Machine-learning estimates, not calculations

Crystal, Functional, Remark, Result
Be(0001) deposited on CaO(001), estimated r²SCAN+rVV10, this method failed a lab check: a work of adhesion's change between two substrates, work of interfacial separation per unit area 0.68 J/m2
film of tetragonal BAsO4(100) on β-BeO2H2(001), estimated r²SCAN+rVV10, -, interface separation energy 0.69 J/m2
Pm-3m LaSn3(100) on I4/mmm Ba4As2O(101), estimated r²SCAN+rVV10, this method failed a lab check: work of separation, interface separation energy 0.99 J/m2
film of cubic Rb2Te(110) on cubic InAs(100), estimated r²SCAN+rVV10, -, interface separation energy 0.47 J/m2
In(101) deposited on V-ended V3Si(111), estimated r²SCAN+rVV10, "this method has passed no lab check, and failed one on pairs that react", work of interfacial separation per unit area 2.89 J/m2
film of tetragonal Co2B(101) on orthorhombic Ni3B(001), estimated r²SCAN+rVV10, -, interface separation energy 5.3 J/m2
P42/mnm TaO2(101) on Fm-3m PtSn2(110), estimated r²SCAN+rVV10, -, interface separation energy 1.18 J/m2
Fm-3m YH2(110) on Pm-3m LaCd(100), estimated r²SCAN+rVV10, -, interface separation energy 1.47 J/m2
film of orthorhombic BiTi8O7(010) on cubic Ge(100), estimated r²SCAN+rVV10, this method failed a lab check: work of separation, interface separation energy 1.7 J/m2
Pnma NaMgF3(001) on P21/m HfSe3(001), estimated r²SCAN+rVV10, -, interface separation energy 0.26 J/m2
film of tetragonal Mn3Ga(001) on cubic ScNiBi(110), estimated r²SCAN+rVV10, this method failed a lab check: work of separation, interface separation energy 2.39 J/m2
Nb(110) deposited on RhSi(110), estimated r²SCAN+rVV10, "this method has passed no lab check, and failed one on pairs that react", work of interfacial separation per unit area 3.95 J/m2
Rh(111) deposited on PbWO4(101), estimated r²SCAN+rVV10, this method failed a lab check: a work of adhesion's change between two substrates, work of interfacial separation per unit area 0.83 J/m2
film of cubic ScPt(110) on zinc-blende BN(110), estimated r²SCAN+rVV10, this method failed a lab check: work of separation, interface separation energy 1.32 J/m2
film of B2 YbIn(110) on MgCu2-type ZrW2(110), estimated r²SCAN+rVV10, -, interface separation energy 3.22 J/m2
film of cubic LuMg(110) on hexagonal TaB2(10-12), estimated r²SCAN+rVV10, -, interface separation energy 3.88 J/m2
film of B2 NdCd(110) on rhombohedral BaGeF6(11-20), estimated r²SCAN+rVV10, this method failed a lab check: work of separation, interface separation energy 0.84 J/m2
film of hexagonal Ru(0001) on cubic MgS(100), estimated r²SCAN+rVV10, this method failed a lab check: work of separation, interface separation energy 1.5 J/m2
film of cubic Nb3Ge(110) on cubic Fe(110), estimated r²SCAN+rVV10, -, interface separation energy 4.44 J/m2
I-42d MgGeAs2(001) on Pa-3 PtAs2(100), estimated r²SCAN+rVV10, -, interface separation energy 1.66 J/m2
film of rhombohedral BaTiO3(11-20) on SiO2(100) (P41212), estimated r²SCAN+rVV10, -, interface separation energy 3.15 J/m2
film of body-centered cubic Li(110) on orthorhombic Mg2SiO4(010), estimated r²SCAN+rVV10, this method failed a lab check: work of separation, interface separation energy 1.71 J/m2
Pm-3n Nb3Au(110) on Fm-3m Au(110), estimated r²SCAN+rVV10, -, interface separation energy 4.16 J/m2
film of bct In(101) on hexagonal V2AlC(0001), estimated r²SCAN+rVV10, -, interface separation energy 2.93 J/m2